# Estimates from a network trained on simulations for known or invented materials

Compound & Symmetry & Theory & Predicted electronic band gap [eV] \\
\hline
LiCaInP$_2$ & Pmc2$_1$ & ML-HSEsol & 1.61 \\
C$_9$H$_{13}$Sr$_3$O$_5$ & P2$_1$ & ML-HSE06 & 5.19 \\
BiOsSe & P2$_1$/c & ML-HSE06 & 1.11 \\
Mg$_4$Si$_2$O$_7$F$_2$ & Imm2 & ML-HSE06 & 6.39 \\